Compound; Symmetry; System; Functional; Surface energy [J/m2]
BaZrZn2; P4/mmm; (111) surface; ML-r²SCAN+rVV10; 1.00